Properties predicted by machine learning for possibly hypothetical materials:

Compound & Space group & Case & Functional & Remark & Result \\
\hline
La4O4Se2S & Amm2, no. 38 & T = 300 K & ML-DFT (r2SCAN) & - & lattice thermal conductivity without isotope scattering 4.3 W/(m·K) \\
amorphous Zn–Se–S (34 at.% Zn, 23 at.% Se and 43 at.% S) & - & - & ML-r2SCAN+rVV10 & a learned potential made the glass & formation energy per atom -0.47 eV/atom \\
ScAl3/CdZnTe2(001) Schottky junction & - & - & ML-r2SCAN with HSE06 band edges & this method failed a lab check & n-SBH 0.52 eV \\
ordered Au2Sn0.5Ge0.5 & P-1, no. 2 & - & ML-DFT (r2SCAN) & - & modulus of elasticity in shear 17.0 GPa \\
SrCoF4 & Cmc21 & Li on Co's site & ML-hybrid DFT (HSE06) & further charges may be stable & (−1/0) CTL above the VBM 1.31 eV \\
Ba2Sc6B3Te6 & P-31m, no. 162 & - & ML-DFT (r2SCAN) & - & modulus of elasticity in shear 38.1 GPa \\
amorphous Ge–Si–Te (19 at.% Ge, 22 at.% Si and 59 at.% Te) & - & - & ML-r2SCAN+D3 & a learned potential made the glass & formation energy per atom 0.03 eV/atom \\
PtTi gate electrode on a-HfSiO4, with 7 O/nm² at the interface & - & - & ML-DFT (r2SCAN) & a learned potential made the glass; this method failed a lab check & metal gate effective work function 4.74 eV \\
Ru3As(211) surface & P4_2/n, no. 86 & - & ML-DFT (r2SCAN) & - & E_vac − EF 4.73 eV \\
Ti2O3(SO4) & I4/mcm & - & ML-hybrid DFT (HSE06) & - & electronic part of the relative permittivity (εel) 4.24 \\
monolayer Bi2Se3 on Au(100) & - & - & ML-r2SCAN+rVV10 & - & work of adhesion W_adh for rigid separation 0.76 J m-2 \\
Sc3CrY3Sn2 & P-62m, no. 189 & - & ML-DFT (r2SCAN) & - & free-carrier plasma frequency 1.64 eV \\